Machine-learning estimates, not calculations

Calculations on monoclinic cobalt monogermanide (100)/orthorhombic CaAg (010) with ML-r²SCAN+rVV10 yield an ideal work of separation (W_sep) of 2.23 J m⁻².

With ML-r²SCAN+rVV10, we obtain for hexagonal Zr5Ge3 (10-10)/orthorhombic CsS (011) (remark: this method failed a lab check: work of separation) an ideal work of separation (W_sep) of 1.91 J m⁻².

Calculations on a titanium aluminide (101) coating on Ga-ended 211 MAX-structured Ti2GaC (0001) with ML-r²SCAN+rVV10 (remark: this method has passed no lab check, and failed one on pairs that react) yield a separation work of 3.27 J m⁻².

With ML-r²SCAN+rVV10, we obtain for cubic lead telluride (111)/tetragonal tin dioxide (100) an ideal work of separation (W_sep) of 0.51 J m⁻².

With ML-r²SCAN+rVV10, we obtain for B2 TiTc (110)/trigonal Sb2Te (0001) an ideal work of separation (W_sep) of 1.79 J m⁻².

With ML-r²SCAN+rVV10, we obtain for cubic Ir3Ge7 (110)/cubic LuPd (110) an ideal work of separation (W_sep) of 3.02 J m⁻².

With ML-r²SCAN+rVV10, we obtain for a cobalt aluminide (110) coating on Fe2P-structured palladium silicide (11−21) (remark: this method has passed no lab check, and failed one on pairs that react) a separation work of 3.23 J m⁻².

Calculations on orthorhombic zirconium monosilicide (111)/orthorhombic zinc silicon nitride (010) with ML-r²SCAN+rVV10 (remark: this method failed a lab check: work of separation) yield an ideal work of separation (W_sep) of 1.94 J m⁻².

Calculations on rhombohedral alumina (0001)/trigonal magnesium iodide (01-11) with ML-r²SCAN+rVV10 yield an ideal work of separation (W_sep) of 1.11 J m⁻².

With ML-r²SCAN+rVV10, we obtain for cubic MgAg (110)/cubic TiW (110) [bcc (110)] an ideal work of separation (W_sep) of 3.17 J m⁻².

Calculations on hcp erbium (10-11)/tetragonal scandium vanadate (101) with ML-r²SCAN+rVV10 (remark: this method failed a lab check: work of separation) yield an ideal work of separation (W_sep) of 2.76 J m⁻².

Calculations on Pnma TlF3(101) on Fd-3m Si(111) with ML-r²SCAN+rVV10 yield an ideal work of separation (W_sep) of 3.63 J m⁻².